* SrRb6F8 (Fm-3m): ML-r2SCAN meta-GGA effective mass of electrons 0.54 mₑ
* C15H18BrNO4S (P21): ML-r2SCAN+rVV10 effective mass of electrons 7.8 mₑ
* Si11H16I3Br (Cmcm): ML-r2SCAN+rVV10 effective mass of electrons 0.98 mₑ
* Fe2CdTe4 (P21): ML-r2SCAN meta-GGA effective mass of electrons 3.0 mₑ
* TiAs2S6 (Fdd2): ML-r2SCAN+rVV10 effective mass of electrons 2.9 mₑ
* Fe2SbAsSe2S6 (P-1): ML-r2SCAN meta-GGA effective mass of electrons 2.33 mₑ
* C7H8MgIN2O (P-1): ML-r2SCAN+rVV10 effective mass of electrons 6.6 mₑ
* PdAg3I7 (Cm): ML-r2SCAN+rVV10 effective mass of electrons 0.72 mₑ
* RaMg2RuH8 (P42/mmc): ML-r2SCAN meta-GGA effective mass of electrons 0.63 mₑ
* Li3Mg2Ni2RuO8 (Cmm2): ML-r2SCAN+U effective mass of electrons 3.5 mₑ
* Sb2ZnO5 (Pbca): ML-r2SCAN meta-GGA effective mass of electrons 0.55 mₑ
* SnNiMgCl8 (Pbcn): ML-r2SCAN+U+rVV10 effective mass of electrons 3.4 mₑ